These calculated values have been blurred a little, so none is exact

monoclinic HfO2 (space group P21/c), Mg_Hf-Sn_Hf complex | approximate HSE06 | ε(-2/-4) above the valence band maximum: 4.75 eV